Estimated by a model fitted to DFT

## CuAu(110) (P4/mmm)/RuAl2(001) (Fddd) junction
ML-predicted r2SCAN+rVV10 results
remark: this method failed a lab check: work of separation
interface separation energy: 3.04 J/m2

## Fm-3m Rh(111) on C2/c NdNbO4(010)
ML-predicted r2SCAN+rVV10 results
remark: this method failed a lab check: work of separation
interface separation energy: 1.24 J/m2

## ScSi(111) (Cmcm)/Ti2O3(01-12) (R-3c) junction
ML-predicted r2SCAN+rVV10 results
interface separation energy: 1.73 J/m2

## Ag(100) (Fm-3m)/ZrTe(11-20) (P-6m2) junction
ML-predicted r2SCAN+rVV10 results
interface separation energy: 1.39 J/m2